Values estimated by a neural network for real and hypothetical materials

1. amorphous Zr59Ti41 oxide: ML-r²SCAN+rVV10 (remark: a learned potential made the glass) formation energy E_f -3.52 eV/atom
2. TiN(001) on CuAlO2(01−12) (delafossite structure): ML-r²SCAN+rVV10 with HSE06 band edges n-type Schottky barrier 0.95 eV
3. C10H9ClO2 (P-1, #2): ML-r2SCAN isotropic average of the lattice thermal conductivity tensor at room temperature without isotopic disorder (phonon Boltzmann equation, r2SCAN meta-GGA) 1.56 W m⁻¹ K⁻¹
4. silver iron indium sulfide AgFe2InS4 (I-42m, #121), (001) face: ML-r²SCAN+rVV10 surface energy per unit area 0.76 J/m2
5. zirconium ruthenium phosphide Zr6RuP4 (Cmcm, #63): ML-r2SCAN free-carrier plasma frequency 2.61 eV
6. Sb (R-3m), dilute As solute: ML-r²SCAN+rVV10 enthalpy of dissolution of the solute from its elemental form 0.11 eV
7. NaSbO3–NaTa0.5Sb0.5O3 heterointerface, strained to K0.5Ag0.5Ta0.75Sb0.25O3 (001): an ML model of a dielectric-dependent hybrid + spin-orbit coupling (remark: this method failed a lab check) VBO (NaSbO3 relative to NaTa0.5Sb0.5O3) -0.07 eV
8. PtCo3 (I4/mmm), (213) surface: ML-r2SCAN WF 4.66 eV
9. Mg5Si2N6 (Pccn, #56): ML-r2SCAN electron effective mass m* 0.34 m0
10. HfFeCu2 (P4/mmm), (102) surface: ML-r2SCAN surface energy per unit area 1.92 J/m2
11. YTaO4 (001)/NaF (100) stack, lattice match 2: ML-r²SCAN+rVV10 (remark: this method failed a lab check) separation work 0.61 J/m2
12. I4/m CsAgO(110) on Pnma CsPbBr3(010): ML-r²SCAN+rVV10 (remark: this method failed a lab check) separation work 0.55 J/m2
13. ZrB2 on AlN(10-10): ML-r²SCAN with HSE06 band edges (remark: this method failed a lab check) n-type Schottky barrier 2.61 eV
14. Sr6Au2N3Cl (P-3m1, #164): ML-r2SCAN E_form -1.06 eV/atom
15. rubidium ferrite (R-3m, #166), absolute temperature 300 K: ML-r²SCAN+U kL (no isotope scattering) 6.0 W m⁻¹ K⁻¹
16. Sn2Ge3O8 (100) (C2/m, #12): an ML model of the study of adsorption in HSE06 (starting from r²SCAN's structures) energy of adsorption of CO from the Heyd–Scuseria–Ernzerhof (HSE06) functional -0.05 eV
17. ScAlSb9O12F9 (Pmn21, #31), interstitial Sc: ML-r²SCAN with HSE06 band edges (remark: further charges may be stable) ε(+/0) − Ev 3.16 eV
18. Ba-Al compound Ba2Al (I4/mmm, #139), (107) face: ML-r²SCAN+rVV10 WF 2.44 eV
19. Mg4Ni2GaSi (P-6m2): ML-r2SCAN E_form -0.28 eV/atom
20. Mg8PdPt2 (Immm), neutral Pd vacancy, Pd-rich: ML-r2SCAN formation energy 2.21 eV
21. Ca-Ni-Cu compound CaNi2Cu3 (Cmmm, #65): ML-r2SCAN incompressibility 122 GPa
22. Ca (100) contact on trigonal SiO2 (01-11): ML-r²SCAN+rVV10 with HSE06 band edges (remark: this method failed a lab check) n-type Schottky barrier 1.71 eV
23. amorphous tantalum aluminum hafnium yttrium oxynitride (Al/(Ta+Al+Hf+Y) = 0.22, Hf/(Ta+Al+Hf+Y) = 0.21, Y/(Ta+Al+Hf+Y) = 0.06, N/(N+O) = 0.48): ML-r²SCAN+rVV10 (remark: a learned potential made the glass) Young's modulus 150 GPa
24. film of Ba4As2O (001) on HfGeTe4 (010): ML-r²SCAN+rVV10 with HSE06 band edges VBO (Ba4As2O relative to HfGeTe4) 0.09 eV